A fitted model's guesses for known or invented materials (not calculations).

formula & space group & functional & shear modulus [GPa] \\
\hline
tetragonal Ga2 Ge1 Te1 & P$\bar{4}$m2, tetragonal & ML-r²SCAN+rVV10 & 34.7 \\